# Output of a DFT surrogate for known or invented materials (not simulated directly)

At the ML-r2SCAN+rVV10 level, rhombohedral NaInP2Se6 (R3) shows an estimated a_V (lowest direct gap) of -0.54 eV.

At the ML-r2SCAN meta-GGA level, HfAuIn (F-43m) shows an estimated a_V (lowest direct gap) of -1.75 eV.

At the ML-r2SCAN meta-GGA level, orthorhombic ONiSbS3 (P2_12_12_1) shows an estimated a_V (lowest direct gap) of 1.22 eV.

At the ML-r2SCAN meta-GGA level, BaSnTe2 (R-3m) shows an estimated a_V (lowest direct gap) of 0.77 eV.